- (10-1)-oriented AgNb$_3$O$_8$ surface [P2$_1$/c, no. 14], from the bulk band edges: ML-HSE06 hybrid DFT E$_{vac}$ − E$_{VBM}$ 7.59 eV
- β-AlIn0.25Ga0.75O3/β-In0.25Ga1.75O3 on β-Ga2O3(010): an ML model of a dielectric-dependent hybrid with spin–orbit coupling (remark: this method failed a lab check) CBO (β-In$_{0.25}$Ga$_{1.75}$O$_3$ − β-AlIn$_{0.25}$Ga$_{0.75}$O$_3$) -0.85 eV
- orthorhombic CrB (010)/corundum-type Mg$_4$Nb$_2$O$_9$ (0001): ML-r2SCAN+rVV10 (remark: this method failed a lab check) work of separation (WoS) 1.49 J/m²
- ordered AcScSi$_{0.5}$Ge$_{0.5}$O$_5$ [C2/c, no. 15]: ML-r2SCAN meta-GGA high-frequency dielectric constant 3.71
- non-crystalline As$_{12}$Sb$_{73}$Se$_{15}$ (at.%): ML-r2SCAN+D3 (remark: a learned potential made the glass) energy of formation -0.01 eV atom⁻¹
- non-crystalline Si$_{0.79}$Mg$_{0.11}$B$_{0.1}$O$_{1.38}$N$_{0.3}$: ML-r2SCAN with HSE06's shift (remark: a learned potential made the glass; this method failed a lab check) predicted Tauc bandgap E$_g$ 5.91 eV
- Ra$_2$PbTiO$_6$ [P4mm, no. 99]: ML-r2SCAN meta-GGA hole effective mass m$_h$* 1.72 m_0
- non-crystalline HfO$_2$–SiO$_2$–CaO (71 mol% HfO$_2$, 17 mol% SiO$_2$, 12 mol% CaO): ML-r2SCAN+rVV10 (remark: a learned potential made the glass) formation energy E$_f$ -3.57 eV atom⁻¹
- K$_4$Ba$_8$SbP$_3$O$_4$ [P1, no. 1]: ML-r2SCAN+rVV10 incompressibility 33.7 GPa
- InOs/amorphous Al$_2$O$_3$: ML-r2SCAN meta-GGA (remark: a learned potential made the glass) rigid work of separation 0.47 J/m²
- Ti2IrZn5 [Pbam]: ML-r2SCAN meta-GGA bare plasma frequency ω$_{pl}$ 3.23 eV
- Y$_2$Re$_3$Si$_5$ [P4/mnc, no. 128]: ML-r2SCAN meta-GGA predicted electronic band gap 0.00 eV